Machine-learning estimates, not calculations

When LiO(10-10) on top of CsCuO(010) is calculated with ML-r2SCAN+rVV10, the work of separation (WoS) is 0.62 J/m2. We ran ML-r2SCAN+rVV10 on Ta(110) on top of Ac2O3(0001) (remark: this method failed a lab check: work of separation) and found that its work of separation (WoS) is 1.75 J/m2. When P-6m2 MoC(10-10) on Pbca PdS2(001) is calculated with ML-r2SCAN+rVV10 (remark: this method failed a lab check: work of separation), the work of separation (WoS) is 1.22 J/m2. When Hf(10-11) on top of NiBr2(0001) is calculated with ML-r2SCAN+rVV10 (remark: this method failed a lab check: work of separation), the work of separation (WoS) is 0.59 J/m2. When Ni(110) on top of Th(111) is calculated with ML-r2SCAN+rVV10, the work of separation (WoS) is 4.27 J/m2. When R-3m B13C2(01-15) on Pm-3m TiIr3(111) is calculated with ML-r2SCAN+rVV10, the work of separation (WoS) is 4.43 J/m2. When F-43m InSb(100) on P42/mnm FeF2(001) is calculated with ML-r2SCAN+rVV10, the work of separation (WoS) is 0.9 J/m2. When CuAu3(100) on top of hexagonal NbN(10-11) is calculated with ML-r2SCAN+rVV10, the work of separation (WoS) is 3.33 J/m2. When the C(001) (diamond type)–Sb(0001) interface is calculated with ML-r2SCAN+rVV10 (remark: this method failed its lab check), the interfacial cleavage energy is 0.6 J/m2. We ran ML-r2SCAN+rVV10 on FeAs2(010) on top of MgGeP2(100) and found that its work of separation (WoS) is 1.2 J/m2. We ran ML-r2SCAN+rVV10 on PbTe(110) on top of Ca4As2O(001) and found that its work of separation (WoS) is 0.58 J/m2. We ran ML-r2SCAN+rVV10 on Ir(110) on top of K(110) and found that its work of separation (WoS) is 1.52 J/m2. We ran ML-r2SCAN+rVV10 on LaZn5(11-21) on top of SrCN2(11-20) (remark: this method failed a lab check: work of separation) and found that its work of separation (WoS) is 0.86 J/m2. When P-31c Ti3O(10-10) on R-3c RhF3(01-12) is calculated with ML-r2SCAN+rVV10 (remark: this method failed a lab check: work of separation), the work of separation (WoS) is 6.01 J/m2. We ran ML-r2SCAN+rVV10 on HfSiS(001) on top of Pt(111) and found that its work of separation (WoS) is 1.79 J/m2. When Y2BiO2(001) on top of NiTe2(0001) is calculated with ML-r2SCAN+rVV10, the work of separation (WoS) is 2.05 J/m2. When TbTe(100) on top of polar orthorhombic ZrO2(100) is calculated with ML-r2SCAN+rVV10 (remark: this method failed a lab check: work of separation), the work of separation (WoS) is 1.06 J/m2. We ran ML-r2SCAN+rVV10 on BaAg2(011) on top of Zn(0001) and found that its work of separation (WoS) is 1.25 J/m2. When Ni(111) on SiC(11−20) (4H structure) is calculated with ML-r2SCAN+rVV10 (remark: this method failed its lab check), the interfacial cleavage energy is 3.65 J/m2. We ran ML-r2SCAN+rVV10 on TaB2(10-11) on top of RhTe(10-11) and found that its work of separation (WoS) is 2.51 J/m2. We ran ML-r2SCAN+rVV10 on Ni3N(11-21) on top of NbSi2(0001) and found that its work of separation (WoS) is 4.21 J/m2. We ran ML-r2SCAN+rVV10 on Pm-3m BaNbO3(110) on P63/mmc Hf(0001) and found that its work of separation (WoS) is 2.81 J/m2. We ran ML-r2SCAN+rVV10 on TiSi2(010) [Cmcm] on top of Mo3Ga(100) and found that its work of separation (WoS) is 4.78 J/m2. We ran ML-r2SCAN+rVV10 on Rh(111) on top of YGa2(0001) and found that its work of separation (WoS) is 4 J/m2. When SrRuO3(010) on top of CaS(100) is calculated with ML-r2SCAN+rVV10 (remark: this method failed a lab check: work of separation), the work of separation (WoS) is 2.48 J/m2. We ran ML-r2SCAN+rVV10 on Rb2Te(110) on top of Bi2O2Se(103) and found that its work of separation (WoS) is 0.54 J/m2. When Na2Te(110) on top of LiOH(001) is calculated with ML-r2SCAN+rVV10, the work of separation (WoS) is 0.32 J/m2. When Mo5Ge3(101) on top of YScO3(110) is calculated with ML-r2SCAN+rVV10 (remark: this method failed a lab check: work of separation), the work of separation (WoS) is 1.75 J/m2. We ran ML-r2SCAN+rVV10 on Pt3Si(110) on top of KAs(001) (remark: this method failed a lab check: work of separation) and found that its work of separation (WoS) is 0.94 J/m2. We ran ML-r2SCAN+rVV10 on PtTe2(0001) on top of hexagonal YSi2(11-20) and found that its work of separation (WoS) is 0.77 J/m2. We ran ML-r2SCAN+rVV10 on Fe3Al2Si4(010) on top of Ni(110) and found that its work of separation (WoS) is 4.82 J/m2. We ran ML-r2SCAN+rVV10 on P63/mmc Be(10-10) on R-3m CaCN2(01-12) (remark: this method failed a lab check: work of separation) and found that its work of separation (WoS) is 1.16 J/m2.